Surrogate-model predictions for possibly hypothetical materials (not calculations).

Calculations on TiNbNi₆ in No. 123 with ML-r²SCAN yield an interband ε2 (1.5 eV) of 46.7.